Rough figures, taken from calculations and perturbed at random

Q: What does approximate r2SCAN meta-GGA give for B diffusing interstitially in Si (q=+1)?
A: The migration barrier (in all three dimensions) is 0.89 eV.

Task: estimate the approximate r2SCAN meta-GGA result for vacancy-mediated Mo diffusion on the Rh sublattice in Rh.
Answer: migration barrier (in all three dimensions) 2.6 eV

Q: What does approximate HSE06 hybrid DFT give for the Sr-S pair (Sr_Hf–S_O) in monoclinic HfO₂ in P2₁/c?
A: The transition level above valence band (+2/0) is 2.48 eV.

Q: What does approximate HSE06 hybrid DFT give for the vacancy-Ga pair (V_Te–Ga_Cd) in CdTe?
A: The binding energy (positive if they attract) (Ga_Cd(+1) + v_Te(0) → Ga_Cd–v_Te(+1)) is 0.31 eV.

Task: estimate the approximate HSE06 hybrid DFT result for Ti on the Mg site (Ti_Mg) in MgO.
Answer: transition level above valence band (+2/+1) 3.38 eV

Task: estimate the approximate HSE06 hybrid DFT result for the H-H pair (Hᵢ–Hᵢ) in zircon (ZrSiO₄).
Answer: binding energy (positive if they attract) (H_i(-1) + H_i(-1) → H_i–H_i(-2)) 0.08 eV

Task: estimate the approximate HSE06 hybrid DFT result for the Zn-Zn pair (Zn_Ga–Zn_Ga) in ZnGaInO₄ in P2/m (alloy with ordered site occupancy).
Answer: transition level above valence band (0/-1) 0.98 eV

Task: estimate the approximate HSE06 hybrid DFT result for Al on Zr's site next to interstitial H in HfZrO4 in Pc (an ordered alloy).
Answer: transition level above valence band (+1/0) 0.49 eV